ZrSi/InP(001) Schottky junction / ML-r²SCAN / interfacial energy 0.30 J/m²
Y₃AlC₃ in P6₃/m, #176 / ML-r2SCAN+rVV10 / bulk modulus K 103 GPa
V3CoPd2 in P4122 / ML-r²SCAN / E_form -0.14 eV per atom
MoB/β-Ga₂O₃(2̄01) Schottky junction / ML-r2SCAN with HSE06 band edges (remark: this method failed a lab check) / Schottky barrier height for electrons 0.07 eV
Bi in R3̄m, #166, rhodium dissolved at low concentration / ML-r2SCAN+rVV10 / solution enthalpy referenced to the pure solute element 1.18 eV
LaCoNi₂ in R3m, #160 / ML-r²SCAN / G-modulus 36.0 GPa
CsIn3SbAu3 in P-3m1 / ML-r²SCAN / G-modulus 12.4 GPa
glassy Al₂₅.₇Sr₇.₆Si₆.₈O₅₉.₈ / ML-r2SCAN+rVV10 (remark: a learned potential made the glass) / density (d) 3.19 g/cm^3
amorphous Hf49Sc27La24 oxynitride with 8% N / ML-r2SCAN with HSE06's shift (remark: a learned potential made the glass; this method failed a lab check) / estimated optical band gap E_g from the Tauc plot 4.30 eV
Ag₂GeO₃ in Aem2, #39 / ML-HSE06 / low-frequency dielectric constant 9.1
glassy germanium-antimony (47 at.% Ge and 53 at.% Sb) / an ML model of a learned potential / mass per unit volume 5.47 g/cm^3
La₂Pt₃AgAl₄ in P4̄m2, #115 / ML-r²SCAN / bulk modulus K 115 GPa
YScO₂Se in P2₁/m, #11, substitutional Co on the Sc site, under the most favorable growth conditions for the defect / ML-r2SCAN with HSE06 band edges (remark: further charges may be stable) / energy of defect formation with the Fermi level at the gap centre 1.25 eV
MgTe₀.₂₅Se₀.₇₅/In₀.₁₈₇₅Al₀.₂₅Ga₀.₅₆₂₅As₀.₂₅Sb₀.₇₅, (001) orientation, at the in-plane lattice constant of GaSb / ML-HSE06 with spin–orbit coupling (remark: this method failed a lab check) / band offset VBM(MgSe₀.₇₅Te₀.₂₅) − VBM(In₀.₁₈₇₅Al₀.₂₅Ga₀.₅₆₂₅As₀.₂₅Sb₀.₇₅) -1.74 eV
Rb₆Y₂Nb₂Te₄S₇ in Pnma, #62 / ML-r2SCAN+rVV10 / estimated electronic band gap 1.39 eV
Ca2NdNbO6 in Pc / ML-r2SCAN, without spin-orbit coupling, over all directions / average electron effective mass 2.44 m_e